compound & space group & method & result \\
\hline
Bi₃Zn₃Ti₁₂Ba₃Sb & Imm2, No. 44 & ML-r²SCAN, quasi-harmonic to first order & r²SCAN orientation-averaged coefficient of linear thermal expansion at room temperature 11.7 ppm/°C \\
HfCuGaGe & P4/nmm & ML-r²SCAN & Drude plasma energy ħΩ_p 5.42 eV \\